Surrogate-model predictions

According to surrogate r2SCAN+rVV10, P6422 TaSi2(10-10) on Fm-3m Rh2P(100) has a work of separation of 5.22 J m-2.
At the surrogate r2SCAN+rVV10 level, RbF (100) (Fm-3m) on PtP2 (100) (Pa-3) shows a work of separation of 0.28 J m-2.